| Crystal | Theory | Remark | Result |
|---|---|---|---|
| InP/AlAs0.25P0.75 on GaAs(001) | ML-HSE06 with spin–orbit coupling | this method failed a lab check | barrier height for electrons going from InP to AlAs0.25P0.75 0.0 eV |
| In0.9375Al0.0625As0.875Sb0.125–Hg0.125Cd0.875S0.0625Se0.875Te0.0625 heterointerface on GaAs(001) | ML-HSE06 with spin–orbit coupling | this method failed a lab check | barrier height for electrons going from In0.9375Al0.0625As0.875Sb0.125 to Hg0.125Cd0.875S0.0625Se0.875Te0.0625 -0.1 eV |
| Zn0.125Cd0.875S0.125Se0.875–AlGaSb (Al fraction 0.1875) heterointerface on CdS0.125Se0.875(001) | ML-HSE06 with spin–orbit coupling | this method failed a lab check | barrier height for electrons going from Zn0.125Cd0.875S0.125Se0.875 to Al0.1875Ga0.8125Sb 0.8 eV |
| GaSb/In0.25Al0.25Ga0.5As0.5Sb0.5 on InAs0.8125Sb0.1875(001) | ML-HSE06 with spin–orbit coupling | this method failed a lab check | barrier height for electrons going from GaSb to In0.25Al0.25Ga0.5As0.5Sb0.5 -0.2 eV |